| formula | space group | system | theory | result |
|---|---|---|---|---|
| Mo | Im-3m | dilute Si solute | ML-DFT (r2SCAN) | heat of solution from its element -0.54 eV |
| Pt(111) on YAlO3(010) (orthorhombic perovskite structure) | - | - | ML-r²SCAN+rVV10 with HSE06 band edges | electron barrier 4.62 eV |
| Al2 Nd1 O2 | P-3m1, #164 | (10-13) face | ML-r²SCAN+rVV10 | work function 3.39 eV |
| silicon dioxide | P3221, #154 | (01-11) face, from the bulk band edges | ML-DFT (r2SCAN) | ionization energy 9.01 eV |